compound; symmetry; system; method; remark; result
palladium ditelluride contact to 1L-PdSe2; -; -; ML-r²SCAN+rVV10 with HSE06 band edges; this method failed a lab check; barrier height ΦBn 1.0 eV
ScSb; P6_3/mmc, No. 194; (11-20) surface; ML-r²SCAN+rVV10; -; E_surf 1.1 J/m²
KNaGa7As12P; C2/c, No. 15; temperature: 300; ML-r²SCAN+rVV10; -; average lattice thermal conductivity κL at room temperature without isotope scattering (Boltzmann transport equation, r2SCAN) 1.9 W/mK
Sr5MnAu2O; Cmc2_1, No. 36; -; ML-r²SCAN; -; G-modulus 16 GPa
Nd2Tb4O8(O2); P-1, No. 2; -; ML-GW (G₀W₀@r²SCAN); 4f levels left out; estimated E_gap 6.0 eV
Ca2Rh4Cu3; Cmce, No. 64; (041) surface; an ML model of the study of adsorption in HSE06 (starting from r²SCAN's structures); -; H adsorption energy (HSE06) -0.9 eV
amorphous Ca0.7La0.3O1.15 on 4H-SiC; -; -; ML-r²SCAN with hybrid band edges; "a learned potential made the glass; this method failed a lab check"; electron barrier from the semiconductor into the insulator -0.5 eV
monolayer WSe2 on VN(100); -; -; ML-r²SCAN+rVV10; -; rigid work of separation 0.5 J/m²
Zn7Sb; I4_1/acd, No. 142; -; ML-r²SCAN; -; G-modulus 17 GPa
Pb3(AsSe4)2; P2_1/c, No. 14; (100) surface; ML-r²SCAN; -; E_surf 0.2 J/m²
V13Sn3; Amm2, No. 38; -; ML-r²SCAN; -; formation enthalpy -0.1 eV per atom
MgMo3C3; C2/m; -; ML-r²SCAN; -; estimated E_gap 0.0 eV
P-62m Pd2Si(10-10) on I41/amd HfSiO4(101); -; -; ML-r²SCAN+rVV10; this method failed a lab check; ideal work of separation (W_sep) 1.4 J/m²
CuTlS2; P-4m2, No. 115; -; ML-HSE06; -; estimated E_gap 0.2 eV
CaCuO2(O2); P-1; (010) surface, from the bulk band edges; ML-r²SCAN; -; ionization potential 5.6 eV
Cr6AlSn; R-3, No. 148; -; ML-r²SCAN+rVV10; -; formation enthalpy 0.0 eV per atom